Output of a DFT surrogate for known or invented materials (not first-principles results):

Within ML-r2SCAN and r2SCAN+rVV10, Zn$_{5}$Te$_{4}$S (space group I-4m2, tetragonal) is found to have a total (electronic + ionic) dielectric constant of 10.3. Within ML-r²SCAN, Pt$_{8}$Sn$_{3}$Fe$_{39}$Sc$_{6}$La$_{22}$ (space group P1, triclinic) is found to have a heat of formation of -0.25 eV per atom. AlIn$_{3}$Ba (space group I4mm, tetragonal) was studied in ML-r²SCAN, where its plasma energy ħω_p equals 3.87 eV. Within ML-r2SCAN and r2SCAN+rVV10, Sn$_{2}$Y$_{2}$CaNa$_{6}$S$_{11}$ (space group P-31c, trigonal) is found to have an electronic part of the relative permittivity (ε$_{el}$) of 4.88. Within ML-r2SCAN+rVV10 with HSE06 band edges, the point defect $\mathrm{N_{Se}}$ in Ge$_{4}$Se$_{9}$ (space group Pca2$_{1}$, orthorhombic) (remark: further charges may be stable) is found to have an E(-/0) - E$_{VBM}$ of 1.03 eV. Within ML-r2SCAN+rVV10, an IrO$_{2}$(101) (P4$_{2}$/mnm)/MoO$_{3}$(100) (Pnma) junction (remark: this method failed a lab check) is found to have a work of separation W$_{sep}$ of 0.73 J m-2. Within ML-r²SCAN, Mg and Si on each other's sites in Mg$_{2}$YSiP (space group Cmcm, orthorhombic) (charge: 0) is found to have a site-exchange energy for two neighboring atoms of 2.48 eV. Cu$_{3}$Nb (space group Cmcm, orthorhombic) was studied in ML-r²SCAN, where its estimated VBM–CBM gap equals 0.00 eV.